* WBiBaKO₆ [Cm, No. 8]: ML-DFT (r2SCAN) optical dielectric constant calculated with r2SCAN 4.62
* BiPtCa [F4̄3m, No. 216]: ML-DFT (PBEsol) elastic shear modulus 27.2 GPa
* Sn₂SbAs₃ [Imm2, No. 44], (211)-oriented surface: ML-r²SCAN+rVV10 WF 4.52 eV
* Al [Fm-3m], dilute Zn solute: ML-DFT (r2SCAN) solution energy referenced to the solute's elemental chemical potential 0.18 eV
* BaGe₂P₂ [P4₂mc, No. 105], aluminum at the phosphorus position, in the growth that favours it most: ML-r²SCAN with HSE06 band edges (remark: further charges may be stable) formation energy (E_F = E_g/2) 2.57 eV
* B₁₆SbAs₁₄P [P3₁12, No. 151]: ML-r²SCAN+rVV10, quasi-harmonic to first order direction-averaged linear expansion coefficient α_L(300 K) computed with the r2SCAN functional 4.0 ×10⁻⁶ K⁻¹
* amorphous Al-Ti-Hf-Nb-O (cation ratio Al:Ti:Hf:Nb = 39:29:19:13): ML-r²SCAN+rVV10 (remark: a learned potential made the glass) Young modulus 135 GPa
* TiZn2 on Ge(111): ML-r²SCAN with HSE06 band edges (remark: this method failed a lab check) Φ_Bn 0.49 eV